Estimates, from a fitted model

# ML-estimated Debye temperature [K]; ML-estimated formation enthalpy [eV per atom]; ML-estimated incompressibility [GPa]; ML-estimated thermal conductivity κ [W/(cm K)]
V3B | 648 -0.49 220 0.337
CaZr0.94Ru0.06O3 (calcium zirconium ruthenium oxide) | 592 -3.56 160 0.0337
Ce2Co2Ni | 204 -0.29 90 0.0308
LaVSi3 (lanthanum vanadium silicide) | 450 -0.64 110 0.0475
Tb4RuB13 | 643 -0.64 180 0.133
SrSiP [P4/nmm, tetragonal] | 349 -0.82 54 0.086
HoMn4Mg8 intermetallic | 364 -0.03 56 0.099
TiRh0.4Co0.6 intermetallic | 371 -0.58 170 0.277